ML estimates for possibly hypothetical materials (not first-principles results).

With ML-r²SCAN, we obtain for tetragonal Ba3Dy2O5Cl2 (I4/mmm, no. 139) a stiffness coefficient c33 of 88 GPa.